Surrogate-model predictions

P63/mmc AlTi4N3(0001) on I4/mmm In(110) by ML-r2SCAN+rVV10 => ideal work of separation 3.02 J/m^2
film of monoclinic TaTe2(20-1) on rhombohedral Sb2Te3(0001) by ML-r2SCAN+rVV10 (remark: this method failed a lab check: work of separation) => ideal work of separation 0.29 J/m^2
film of cubic GeTe(111) on rhombohedral RbSmSe2(0001) by ML-r2SCAN+rVV10 => ideal work of separation 0.47 J/m^2
film of hexagonal Nb3Se4(10-10) on wolframite-type ZnWO4(010) by ML-r2SCAN+rVV10 (remark: this method failed a lab check: work of separation) => ideal work of separation 1.01 J/m^2
film of face-centered cubic Au(100) on rhombohedral Pt3Te4(0001) by ML-r2SCAN+rVV10 => ideal work of separation 1.22 J/m^2
film of cubic LaRh2(111) on β-TeO3(01-12) by ML-r2SCAN+rVV10 (remark: this method failed a lab check: work of separation) => ideal work of separation 4.39 J/m^2
film of 4H SiC(0001)A on cubic KCl(100) by ML-r2SCAN+rVV10 => ideal work of separation 0.31 J/m^2
C2/m Pt3Si(11-1) on I4/mcm Pt3Ge(101) by ML-r2SCAN+rVV10 => ideal work of separation 3.54 J/m^2
film of tetragonal HfH2(101) on body-centered cubic Ta(110) by ML-r2SCAN+rVV10 => ideal work of separation 3.76 J/m^2
I4/mmm Ba2SnO4(001) on P63/mmc WSe2(0001) by ML-r2SCAN+rVV10 => ideal work of separation 0.42 J/m^2
Pm-3m TiTc(111) on P63/mmc Mg(0001) by ML-r2SCAN+rVV10 => ideal work of separation 2.68 J/m^2
film of FeSi-type PdGa(100) on B2 HoHg(100) by ML-r2SCAN+rVV10 => ideal work of separation 2.89 J/m^2
Pnma PdSi(011) on Fd-3m ZrMo2(100) by ML-r2SCAN+rVV10 => ideal work of separation 4.36 J/m^2
Tl(0001)/VSi2(0001) (C40 structure) by ML-r2SCAN+rVV10 (remark: this method has passed no lab check, and failed one on pairs that react) => ideal work of separation 1.37 J/m^2
film of CaF2-type NiSi2(111) on C49 ZrSi2(001) by ML-r2SCAN+rVV10 => ideal work of separation 2.2 J/m^2
film of body-centered cubic K(111) on trigonal PtSe2(0001) by ML-r2SCAN+rVV10 => ideal work of separation 0.88 J/m^2
film of orthorhombic YSi(001) on CsCl-type TiTc(100) by ML-r2SCAN+rVV10 => ideal work of separation 3.98 J/m^2
film of rhombohedral BaTiO3(11-20) on monoclinic SrGa4O7(110) by ML-r2SCAN+rVV10 => ideal work of separation 1.46 J/m^2
film of hexagonal Dy(0001) on trigonal Sb2Te(0001) by ML-r2SCAN+rVV10 => ideal work of separation 1.92 J/m^2
film of tetragonal CdZnTe2(112) [zincblende (110)] on orthorhombic PtGeSe(010) by ML-r2SCAN+rVV10 => ideal work of separation 0.57 J/m^2
film of cubic LuRh2(110) on α-Ti3AlC2(0001) by ML-r2SCAN+rVV10 => ideal work of separation 4.58 J/m^2
film of cubic RbI(100) on monoclinic ScTaO4(110) by ML-r2SCAN+rVV10 => ideal work of separation 0.34 J/m^2
film of rhombohedral Bi4Se3(0001) on B2 TbZn(111) by ML-r2SCAN+rVV10 => ideal work of separation 2.78 J/m^2
film of cubic V3Sb(100) on tetragonal Mo5Si3(100) by ML-r2SCAN+rVV10 => ideal work of separation 4.43 J/m^2